| compound | symmetry | case | functional | solution energy relative to the elemental solute [eV] |
|---|---|---|---|---|
| titanium | P6/mmm | dilute limit of Se doping | ML-r2SCAN | -1.24 |
| rhenium | P63/mmc | dilute limit of Rh doping | ML-r2SCAN | -0.47 |
| bismuth | C2/m | dilute limit of Rh doping | ML-r²SCAN+rVV10 | 0.68 |
| phosphorus | Cmce | dilute Ge on a lattice site | ML-r²SCAN+rVV10 | 0.09 |